| Crystal | Symmetry | System | Theory | Remark | Result |
|---|---|---|---|---|---|
| Li2ZrBr6 | R-3 | - | ML-r2SCAN+rVV10 | - | cohesive energy of the solid 3.7 eV per atom |
| Al2NiAu | P4/mmm | - | ML-r²SCAN | - | reflectance trough wavelength 632 nm |
| Al0.66Hf0.19Si0.15O1.02N0.44 glass | - | - | ML-r2SCAN+rVV10 | a learned potential made the glass | mean cation coordination number 4.6 |
| GdZrSb | R32, rhombohedral | - | ML-r²SCAN | - | d ln M/d ln V 0.2 |
| BaSr2O3 | Immm, orthorhombic | lanthanum substituting for strontium, growth conditions giving the lowest defect formation energy | ML-r2SCAN with HSE06 band edges | further charges may be stable | E_f(q = 0, EF = E_VBM) 0.4 eV |
| Ba12Si7As49 | R-3m, rhombohedral | - | ML-r²SCAN | - | θD (from mean phonon frequency) 296 K |
| MgZnSSe | R3m, rhombohedral | vacant sulfur site, growth conditions giving the lowest defect formation energy | ML-r2SCAN+rVV10 with HSE06 band edges | further charges may be stable | E_f(q = +2, EF = E_VBM) -0.9 eV |
| Sr2MgAsP | Cmc2_1, orthorhombic | - | ML-r2SCAN+rVV10 and r2SCAN | - | electron polaron mass 0.5 m_e |